Machine-learning estimates for real and hypothetical materials.

Au2ZnCa (#225) | ML-r²SCAN | elastic shear modulus 14 GPa